Approximate values: calculated results with some random noise added.

The approximate r2SCAN+rVV10 with HSE06 band edges value of the barrier height for electrons going from the substrate to the film for R-3m KErTe2(0001) on Pnnm OsP2(010) (remark: 4f levels left out) is about 1.87 eV.
The approximate r2SCAN+rVV10 with HSE06 band edges functional places the barrier height for electrons going from the substrate to the film for BaZnOS (010) with an OsP2 (101) overlayer at about -0.3 eV.
According to approximate r2SCAN+rVV10 with HSE06 band edges, the barrier height for electrons going from the substrate to the film for cubic C (110) with a MgTi2O5 (001) overlayer equals -2.87 eV.
As for Pnnm FeSe2(010) on Ama2 Sr2SnS4(010), the barrier height for electrons going from the substrate to the film with approximate r2SCAN+rVV10 with HSE06 band edges comes out at about -0.4 eV.
For the barrier height for electrons going from the substrate to the film for MgSe (100) with an InGaAs2 (001) [zincblende (100)] overlayer, the approximate r2SCAN+rVV10 with HSE06 band edges value is about -0.77 eV.
In approximate r2SCAN+rVV10 with HSE06 band edges, the barrier height for electrons going from the substrate to the film associated with SeO2 (100) with a hexagonal GaN (11-20) overlayer is about 0.30 eV.
Evaluating the barrier height for electrons going from the substrate to the film for Pna21 MgSiN2(100) on P-3m1 SrZn2P2(10-11) with approximate r2SCAN+rVV10 with HSE06 band edges gives 1.94 eV.
What does approximate r2SCAN+rVV10 with HSE06 band edges give for the barrier height for electrons going from the substrate to the film of P43212 Cu2S(101) on Pm-3m PbTiO3(100)? 0.17 eV.
The barrier height for electrons going from the substrate to the film obtained with approximate r2SCAN+rVV10 with HSE06 band edges for KrF2 (101) with a V2MoO8 (010) overlayer is about -1.15 eV.
